Machine-learning estimates, not calculations

crystal  symmetry  system  functional  result
tetragonal SrTiO3  -  interstitial C next to interstitial Fe  ML-estimated HSE06  reaction energy gain for C_i(-2) + Fe_i(0) → C_i–Fe_i(-2) 0.51 eV
bixbyite Y2O3  -  La on Y's site next to a vacancy of Y  ML-predicted HSE06  binding energy of the +1 complex 0.47 eV
θ-Al2O3  C2/m  nearest-neighbour pair of interstitial H and P occupying one Al site  surrogate HSE06  binding energy with the Fermi level at the valence band's top -0.92 eV
monoclinic HfO2  -  extra N atom between lattice sites with Si on the O sublattice as its nearest neighbour  surrogate HSE06  binding energy (positive if they attract) (between neutral defects) 3.45 eV
wurtzite AlN  -  Fe_Al-Ga_N complex  ML-HSE06  stabilization energy of the pair in Fe_Al(0) + Ga_N(+3) → Fe_Al–Ga_N(+3) 1.84 eV
3C-SiC  F-43m  interstitial Na beside Cr substituting for Si  surrogate HSE06  defect-pair binding energy for Cr_Si(+1) + Na_i(+1) → Cr_Si–Na_i(+2) -0.15 eV
wurtzite GaN  -  Li on Ga's site next to Mo on Ga's site  ML-estimated HSE06  binding energy (positive if they attract) (Li_Ga(-2) + Mo_Ga(+2) → Li_Ga–Mo_Ga(0)) 2.09 eV
diamond (C)  -  B on C's site next to a vacancy of C  ML-predicted HSE06  binding energy with the Fermi level at the valence band's top 3.79 eV
baddeleyite (ZrO2)  -  Se occupying one O site directly beside an interstitial H atom  estimated HSE06  fixed-charge binding energy for Se_O(0) + H_i(+1) → Se_O–H_i(+1) 0.28 eV
rutile TiO2  -  Ga at a site normally held by Ti in the first coordination shell of an extra C atom between lattice sites  surrogate HSE06  binding energy evaluated at the host's own trapped hole's level 0.53 eV
zinc-blende GaP  F-43m  substitutional Ge on the Ga site with Ta on the Ga sublattice as its nearest neighbour  estimated HSE06  binding energy for Ge_Ga(+1) + Ta_Ga(+1) → Ge_Ga–Ta_Ga(+2) -0.28 eV
hafnon, HfSiO4  -  Sc at a site normally held by Si and the Re-on-Si substitution side by side  surrogate HSE06  neutral-state association energy 4 eV
α-Ge  -  N interstitial as a nearest neighbour of substitutional As on the Ge site  ML-predicted HSE06  binding energy associated with As_Ge(+1) + N_i(0) → As_Ge–N_i(+1) 0.23 eV
Hf0.5Zr0.5O2 in hafnia's polar orthorhombic form, with Hf and Zr in alternate (001) planes  -  Y_Hf-Zn_Hf pair  ML-HSE06  binding energy of the pair in charge state -1 0.58 eV
bulk 2H-WS2  -  nearest-neighbour configuration of the F_S substitutional defect and the Ti-on-W substitution  ML-estimated HSE06  charge-neutral pair binding energy 1.87 eV
bulk 2H-MoS2  -  complex of Ga on the S sublattice and W on the Mo sublattice at nearest-neighbour separation  estimated HSE06  pair binding energy at total charge 0 0.14 eV
MgO  Fm-3m  nearest-neighbour pair of Ca occupying one Mg site and Ga at a site normally held by Mg  surrogate HSE06  pair binding energy for a Fermi level at the valence band's top -0.03 eV
beta-Ga2O3  C2/m  nearest-neighbour pair of Fe occupying one Ga site and B occupying one Ga site  ML-HSE06  equilibrium binding energy at the conduction band's bottom 0.18 eV
wurtzite ZnO  -  Fe at an interstitial site as a nearest neighbour of one Cu atom in place of a host Zn atom  ML-predicted HSE06  binding energy of the pair in charge state +2 0.57 eV
alpha-quartz SiO2  -  N at an interstitial site next to Li on the Si sublattice  ML-estimated HSE06  neutral binding energy 4.76 eV
cubic BN  -  substitutional Ga on the B site adjacent to a single Cd atom replacing B  surrogate HSE06  binding energy with pair and constituents neutral 0 eV
diamond cubic Si  -  Mg_Si-Li_i pair  surrogate HSE06  binding energy (positive if they attract) (Mg_Si(0) + Li_i(+1) → Mg_Si–Li_i(+1)) 0.53 eV
litharge-type SnO  -  complex of a Hf atom occupying a Sn site and Na on the Sn site  ML-predicted HSE06  binding energy with pair and constituents neutral 0.02 eV
zinc-blende CdTe  -  Ca substituting for Cd beside Br substituting for Te  ML-predicted HSE06  binding energy (positive if they attract) (Br_Te(+1) + Ca_Cd(0) → Br_Te–Ca_Cd(+1)) 0.28 eV
zinc-blende InP  F-43m  S at a site normally held by P adjacent to a single As atom replacing In  ML-predicted HSE06  binding energy (positive if they attract) (Fermi level at mid-gap) 0.48 eV
bixbyite In2O3  Ia-3  Fe_i defect immediately neighbouring Zn substituting for In  ML-predicted HSE06  binding energy with the Fermi level at the conduction band's bottom 0.89 eV
rutile SnO2  -  Mg_Sn-P_O complex  ML-predicted HSE06  defect-pair binding energy for Mg_Sn(0) + P_O(+5) → Mg_Sn–P_O(+5) 5.13 eV
SiGe, ordered as zinc blende (the real alloy is random)  -  single Li atom replacing Ge with a vacant Si site as its nearest neighbour  ML-predicted HSE06  E_B (neutral) 2 eV
rutile GeO2  -  one Ni atom in an interstitial position adjacent to Be at an interstitial site  estimated HSE06  pair binding energy for a Fermi level at the valence band's top -1.28 eV
zinc-blende ZnSe  -  N on the Se site paired with interstitial Co  ML-predicted HSE06  binding energy (positive if they attract) (N_Se(-1) + Co_i(+2) → N_Se–Co_i(+1)) 1.28 eV
In0.5Ga0.5As, with In and Ga in alternate (001) planes (the real alloy is mostly random)  -  vacant In site next to a single Ge atom replacing Ga  ML-predicted HSE06  stabilization energy of the pair in Ge_Ga(+1) + v_In(-1) → Ge_Ga–v_In(0) 0.38 eV
beta-Si3N4  -  C on Si's site next to S on N's site  surrogate HSE06  binding energy for E_F pinned at mid-gap 1.84 eV